Rough figures, taken from calculations and perturbed at random

compound; space group; system; functional; remark; result
monoclinic HfO2; P21/c, no. 14; defect pair of a fluorine atom occupying an oxygen lattice site and a silicon atom occupying a hafnium lattice site; approximate hybrid DFT (HSE06); some electrons of Si_Hf(-2) may be the host's own; association energy for Fermi level at the conduction band minimum (positive if bound) 0.52 eV
corundum (Al2O3); -; defect pair of a calcium atom occupying an aluminum lattice site and copper in an interstitial position; approximate hybrid DFT (HSE06); -; association energy for Ca_Al (q = 0) + Cu_i (q = +2) ⇌ (Ca_Al-Cu_i) (q = +2) (positive if bound) 1.47 eV